{"formula": "amorphous Si60B34Al6 oxide", "xc": "ML-r²SCAN", "remark": "a learned potential made the glass", "static dielectric constant": 3.74}
{"formula": "cubic PdCu₃(111)/hexagonal BeO(10-10) interface", "xc": "ML-r2SCAN+rVV10 with HSE06 band edges", "remark": "this method failed a lab check", "electron barrier [eV]": 5.32}
{"formula": "crystalline Re₃Zn in contact with Al₂O₃, interfacial oxygen 2 nm⁻²", "xc": "ML-r²SCAN", "remark": "a learned potential made the glass; this method failed a lab check", "effective work function [eV]": 4.73}
{"formula": "ordered inverse spinel Mg₂O₄Ti", "case": "Li at the Mg position (Li_Mg), in the growth environment that most promotes this defect", "xc": "ML-r2SCAN with HSE06 band edges", "remark": "further charges may be stable", "formation energy with Fermi level in mid gap [eV]": 0.36}
{"formula": "Ga₃NiRh₉Sn₂", "sg": "C2/m", "xc": "ML-r²SCAN", "plasma frequency [eV]": 2.75}
{"formula": "In₀.₁₈₇₅Ga₀.₈₁₂₅As₀.₆₈₇₅Sb₀.₃₁₂₅/InGaP (18.75% In) heterojunction grown on InP(001)", "xc": "ML-HSE06 + SOC", "remark": "this method failed a lab check", "electron barrier from the first layer into the second [eV]": 0.26}
{"formula": "RbLiP2O6", "sg": "P-1", "xc": "ML-r²SCAN", "bulk modulus [GPa]": 28.9}
{"formula": "La6BiSb5", "sg": "C2/m", "case": "(171) surface", "xc": "ML-r2SCAN+rVV10", "work function [eV]": 3.78}